Estimated by a model fitted to DFT

Zn occupying one In site next to Cu occupying one In site in bixbyite In2O3 was studied in ML-estimated HSE06, where its energy released by the reaction Cu_In(-1) + Zn_In(-1) → Cu_In–Zn_In(-2) equals -0.11 eV.
Within estimated DFT-HSE06, an interstitial vanadium atom paired with a Sc substitutional on Si in quartz (SiO2) in P3221 is found to have a binding energy (positive if they attract) (Sc_Si(-1) + vanadium_i(+1) → Sc_Si–vanadium_i(0)) of 1.55 eV.
Within estimated HSE06, the Fe_i-H_i complex in rhombohedral LaAlO3 is found to have an energy released by the reaction Fe_i(0) + H_i(-1) → Fe_i–H_i(-1) of 0.43 eV.
Within ML-estimated HSE06, the nearest-neighbour configuration of the Cu-on-Al substitution and a single Mg atom replacing Al in alpha-Al2O3 is found to have an energy lowering upon pairing, Cu_Al(0) + Mg_Al(-1) → Cu_Al–Mg_Al(-1) of 0.25 eV.
A Ta_Hf substitution beside boron at a hafnium site in monoclinic HfO2 in P21/c was studied in ML-predicted HSE06, where its binding energy (positive if they attract) (between neutral defects) equals 4.09 eV.
Within ML-HSE06, the Li_i-Ni_i complex in 2H-AlN is found to have a binding energy (positive if they attract) (Li_i(+1) + Ni_i(-1) → Li_i–Ni_i(0)) of 1.08 eV.
The Mg-on-Zn substitution immediately neighbouring an interstitial Mn atom in InGaZnO4 in P2/m (an ordered alloy) was studied in surrogate HSE06, where its binding energy with pair and constituents neutral equals 0.04 eV.
Within ML-estimated HSE06, yttrium on the zirconium site beside molybdenum at a zirconium site in zircon (ZrSiO4) is found to have a binding energy (positive if they attract) (Fermi level at mid-gap) of 0.33 eV.
Within surrogate HSE06, the Cd_Si-Cr_i complex in 4H-SiC in P63mc is found to have a E_B (neutral) of 4.29 eV.
A C atom occupying a Mg site paired with Ti replacing a Mg atom in MgO in Fm-3m was studied in ML-estimated HSE06, where its neutral binding energy equals 1.53 eV.
Within surrogate HSE06, one Mg atom in place of a host Sn atom and Si on the O sublattice on neighbouring sites in tetragonal SnO is found to have a binding energy with the Fermi level at the conduction band's bottom of 1.48 eV.
A complex of Bi in place of one C atom and interstitial Ni in cubic diamond (C) was studied in ML-HSE06, where its binding energy, neutral complex from neutral partners equals 1.84 eV.
Within ML-estimated HSE06, the Sr-on-Hf substitution in the first coordination shell of P substituting for Si in hafnon (HfSiO4) is found to have a binding energy for P_Si(+1) + Sr_Hf(0) → P_Si–Sr_Hf(+1) of 0.32 eV.
The first-neighbour pair formed by the Si-on-As substitution and one Mn atom in place of a host Ga atom in zinc-blende GaAs was studied in estimated HSE06, where its binding energy of the neutral pair equals 0.65 eV.
S in place of one N atom beside P substituting for Si in orthorhombic Si2N2O was studied in ML-HSE06, where its binding energy (positive if they attract) (P_Si(-1) + S_N(+1) → P_Si–S_N(0)) equals 2.28 eV.
The Sn_Si-H_i pair in β-Si3N4 was studied in estimated HSE06, where its binding energy (positive if they attract) (Sn_Si(-2) + H_i(-1) → Sn_Si–H_i(-3)) equals -0.71 eV.
Within ML-estimated HSE06, a nearest-neighbor pair of interstitial N and a F_i interstitial in wurtzite GaN in P63mc is found to have a binding energy (positive if they attract) (between neutral defects) of 2.4 eV.
Tellurium in place of one oxygen atom paired with a vacancy on the oxygen site in monoclinic ZrO2 was studied in estimated HSE06, where its binding energy of the neutral pair equals 0.89 eV.
A complex of Sn replacing a Ga atom and an extra, interstitial Cu atom in monoclinic Ga2O3 was studied in ML-predicted HSE06, where its binding energy in the neutral charge state equals 0.84 eV.
Within ML-HSE06, the Se_P-Cl_i complex in zinc-blende InP in F-43m is found to have a binding energy when E_F lies at mid-gap of 0.14 eV.
A nearest-neighbor pair of a V_Zn vacancy and Ta at a Zn site in wurtzite ZnO in P63mc was studied in ML-estimated HSE06, where its association energy for Ta_Zn(+3) + v_Zn(-1) → Ta_Zn–v_Zn(+2) equals 2.18 eV.
Within ML-predicted HSE06, a complex of a N_P substitution and an extra, interstitial Cr atom in zinc-blende GaP in F-43m is found to have a binding energy (positive if they attract) (Fermi level at mid-gap) of 0.29 eV.
Within ML-predicted HSE06, Nb on the Mo sublattice with a single C interstitial as its nearest neighbour in molybdenite (MoS2) in P63/mmc is found to have a binding energy evaluated at the conduction band's bottom of 0.13 eV.
A complex of substitutional As on the O sublattice and Mg in place of one Sn atom in rutile SnO2 was studied in ML-predicted HSE06, where its binding energy for As_O(+3) + Mg_Sn(0) → As_O–Mg_Sn(+3) equals 5 eV.
Zn in place of one Ga atom beside substitutional Ti on the Ga sublattice in zinc-blende GaSb was studied in ML-predicted HSE06, where its binding energy for E_F pinned at mid-gap equals 0.24 eV.
A Fe interstitial beside Ga in place of one La atom in hexagonal La2O3 was studied in ML-HSE06, where its fixed-charge binding energy (q = +1) equals 0.64 eV.
Within estimated HSE06, an O atom occupying an As site next to a missing As atom in zinc-blende AlAs is found to have a reaction energy gain for O_As(0) + v_As(-1) → O_As–v_As(-1) of 0.96 eV.
Within surrogate HSE06, the 1NN complex of substitutional Ge on the Ti site with the Cu interstitial in rutile TiO2 is found to have a charge-conserving binding energy for Ge_Ti(0) + Cu_i(0) → Ge_Ti–Cu_i(0) of 0.08 eV.
A complex of substitutional arsenic on the germanium sublattice and niobium substituting for germanium in rutile GeO2 in P42/mnm was studied in ML-HSE06, where its energy released by the reaction As_Ge(-1) + Nb_Ge(+1) → As_Ge–Nb_Ge(0) equals 1 eV.
A nearest-neighbor pair of Ta at an Y site and a Lu_Y substitution in C-type Y2O3 was studied in ML-HSE06, where its neutral-state association energy equals 0.13 eV.
Within ML-estimated HSE06, interstitial Cr next to interstitial Li in silicon is found to have a charge-neutral pair binding energy of 0.34 eV.
Within ML-predicted HSE06, the Ti_B-Zn_B complex in BN in F-43m is found to have a charge-neutral pair binding energy of 3.9 eV.